Task: estimate the ML-r²SCAN+D3 result for amorphous Ge14As14S72 (remark: a learned potential made the glass).
Answer: estimated bandgap energy with band tails omitted 2.36 eV

Q: What does ML-HSE06 give for amorphous S-Sb-Si-Ge (25 at.% Sb, 14 at.% Si and 7 at.% Ge, balance S) (remark: a learned potential made the glass)?
A: The estimated bandgap energy with band tails omitted is 2.32 eV.

Q: What does ML-HSE06 give for amorphous SiSrON (29.9 at.% Si, 7.9 at.% Sr, 51 at.% O and 11.2 at.% N) (remark: a learned potential made the glass)?
A: The estimated Eg (with band tails) is 4.53 eV.

Task: estimate the ML-r²SCAN+D3 result for amorphous S-As (19 at.% As, balance S) (remark: a learned potential made the glass).
Answer: estimated bandgap energy with band tails omitted 2.24 eV